formula  symmetry  method  electronic permittivity by r2SCAN
CsKNaOCl  Cmc2₁, no. 36  ML-r²SCAN  2.82
Ti₂GeSb₂O₁₀  P2/c, no. 13  ML-r²SCAN  5.47